Surrogate-model predictions

According to estimated HSE06, F on C's site next to interstitial Na in 4H-SiC has an association energy for F_C(+3) + Na_i(+1) → F_C–Na_i(+4) of -1.2 eV.

At the surrogate HSE06 level, an interstitial Cu atom immediately neighbouring the C-on-Al substitution in alpha-Al2O3 (space group R-3c) shows a reaction energy gain for C_Al(+1) + Cu_i(+1) → C_Al–Cu_i(+2) of 1.23 eV.

At the surrogate HSE06 level, Ag on Hf's site next to S on O's site in monoclinic HfO2 shows a complex binding energy with E_F at the host's own trapped hole's level of 2.48 eV.